ML-r2SCAN predicts that CoGa9Ge2Sc12 (Imm2, #44) has a single-crystal elastic constant C12 of 58 GPa.
ML-r2SCAN gives AlFeOsZr (F-43m, #216) a single-crystal elastic constant C12 of 129 GPa.
ML-r2SCAN gives BaCa2NbO5 (Immm) a single-crystal elastic constant C12 of 54 GPa.
ML-r2SCAN gives Cu6NiGeO8 (C2/m) a single-crystal elastic constant C12 of 92 GPa.
ML-r2SCAN predicts that Br6InO18Rb3 (P-1, #2) has a single-crystal elastic constant C12 of 14 GPa.
ML-r2SCAN predicts that CaLa6Mg (C2/m, #12) has a single-crystal elastic constant C12 of 15 GPa.
ML-r2SCAN gives Ba3MgO6Pt (C2/c, #15) a single-crystal elastic constant C12 of 72 GPa.
ML-r2SCAN gives CeLiSe2 (P2_1/c, #14) a single-crystal elastic constant C12 of 32 GPa.